# Output of a DFT surrogate for real and hypothetical materials

We ran ML-DFT-HSE06 on CaSn2P2 (#194) and found that its high-frequency dielectric constant ε_∞ is 9.6.
We ran ML-DFT-r2SCAN on CrB on c-BN(001) and found that its energy per unit interface area is 4.97 J m⁻².
We ran ML-DFT-r2SCAN on the (100) surface of CuFeRh2O5 (Cmcm) and found that its surface energy γ is 1.35 J m⁻².
When SrPd2SbP (#107) is calculated with ML-DFT-r2SCAN, the bulk elastic modulus is 89 GPa.
When Cmcm ScGe2(010) on P4/nmm Ba2OTe(001) is calculated with ML-r2SCAN+rVV10 (remark: this method failed a lab check), the ideal work of separation is 0.67 J m⁻².
We ran ML-DFT-HSE06 on Sr5Zr2Sc3Cu5S15 (#63) and found that its predicted band gap E_g is 1.17 eV.
We ran ML-DFT-r2SCAN on Zn–La–O–N glass (48.9 at.% Zn, 5.4 at.% La, 22.8 at.% O and 22.8 at.% N) (remark: a learned potential made the glass) and found that its DC dielectric constant is 16.1.
We ran ML-DFT-r2SCAN on the (100) surface of Mg2CuGa4 (P4/mmm) and found that its electron work function is 4.04 eV.